Neural-network predictions for known or invented materials (not calculations):

I4/mmm Ba₂HfS₄(001)/Pna2₁ ZnSiN₂(010)
functional: ML-r2SCAN+rVV10
remark: this method failed a lab check
work of separation: 0.98 J/m²

I4/mmm Y₂BiO₂(101)/R-3m Sb₂Te₃(0001)
functional: ML-r2SCAN+rVV10
remark: this method failed a lab check
work of separation: 0.63 J/m²

Fm-3m ScS(100)/P4/mmm FeAu(101)
functional: ML-r2SCAN+rVV10
remark: this method failed a lab check
work of separation: 1.77 J/m²

Pnma Ni₂Si(100)/Fm-3m BaS(100)
functional: ML-r2SCAN+rVV10
remark: this method failed a lab check
work of separation: 1.41 J/m²